# Surrogate-model predictions for real and hypothetical materials (not first-principles results)

## Y dissolved in Ni at 800 K
ML-r²SCAN results
Gibbs energy of GB segregation: -1.67 eV

## Mo in Ni at 600 K
ML-r²SCAN results
Gibbs energy of GB segregation: -0.28 eV

## Tc dissolved in Ir at 750 K
ML-r²SCAN results
Gibbs energy of GB segregation: -0.06 eV

## I in Al at 550 K
ML-r²SCAN results
Gibbs energy of GB segregation: -1.79 eV

## Au in Cu at 500 K
ML-r²SCAN results
Gibbs energy of GB segregation: -0.33 eV

## As dissolved in Pt at 650 K
ML-r²SCAN results
Gibbs energy of GB segregation: -0.70 eV

## Zr dissolved in Mo at 700 K
ML-r²SCAN results
Gibbs energy of GB segregation: -0.61 eV

## Mo dissolved in Co at 500 K
ML-r²SCAN results
Gibbs energy of GB segregation: -0.28 eV

## B in Co at 600 K
ML-r²SCAN results
Gibbs energy of GB segregation: -1.46 eV

## Zr dissolved in Pt at 650 K
ML-r²SCAN results
Gibbs energy of GB segregation: -0.17 eV

## S in Cu at 700 K
ML-r²SCAN results
Gibbs energy of GB segregation: -0.96 eV

## K dissolved in Ta at 600 K
ML-r²SCAN results
Gibbs energy of GB segregation: -1.77 eV

## B dissolved in Ir at 700 K
ML-r²SCAN results
Gibbs energy of GB segregation: -1.64 eV

## Fe dissolved in Cu at 600 K
ML-r²SCAN results
Gibbs energy of GB segregation: -0.15 eV

## Ta in Al at 850 K
ML-r²SCAN results
Gibbs energy of GB segregation: -0.31 eV

## Ba in Pt at 600 K
ML-r²SCAN results
Gibbs energy of GB segregation: -1.96 eV